{"formula": "TaRu(101) [P4/mmm] with a KF(100) [Fm-3m] overlayer", "xc": "ML-r²SCAN+rVV10", "remark": "this method failed a lab check", "W_sep [J/m²]": 0.99}
{"formula": "KMg2B3O7", "sg": "P2_1, no. 4", "xc": "ML-r2SCAN", "me* [m0]": 0.58}
{"formula": "Sc3Pt2Mg4", "sg": "C2/m, no. 12", "xc": "ML-r2SCAN", "shear modulus μ [GPa]": 29.9}
{"formula": "B4Sb2O9", "sg": "P1", "xc": "ML-r²SCANh", "remark": "without LO-TO splitting", "highest-frequency Γ mode without LO–TO splitting [cm^-1]": 1502}
{"formula": "a-SiO2/a-HfO2 (oxide layer: 50% Ra + 50% V)", "xc": "ML-r2SCAN", "remark": "a learned potential made the glass; this method failed a lab check; the HfO2 is largely crystalline", "ΔVT [V]": -0.764}
{"formula": "a-SiO2/a-HfO2 (oxide layer: 75% B + 25% Al)", "xc": "ML-r2SCAN", "remark": "a learned potential made the glass; this method failed a lab check; the HfO2 is largely crystalline", "ΔVT [V]": -0.107}
{"formula": "non-crystalline SiO2–P2O5–TiO2–B2O3 (78.2 mol% SiO2, 8.9 mol% P2O5, 10.1 mol% TiO2, 2.8 mol% B2O3)", "xc": "ML-r²SCAN+rVV10", "remark": "a learned potential made the glass", "ρ [g/cc]": 2.32}
{"formula": "TlBiTe2(11-20) [R-3m]/NdAlO3(10-14) [R-3c] interface", "xc": "ML-r²SCAN+rVV10 with HSE06 band edges", "remark": "4f levels left out", "barrier height for holes going from TlBiTe2 to NdAlO3 [eV]": 3.00}